| formula | symmetry | method | result |
|---|---|---|---|
| NaAlTi3O8 | Cm | ML-HSE06 | estimated band gap 4.3 eV |
| trigonal Se(10-10)/tetragonal Si3Ge(112) [diamond structure (110)] heterointerface | - | ML-r²SCAN+rVV10 with HSE06 band edges | VBO (film relative to the substrate) -0.1 eV |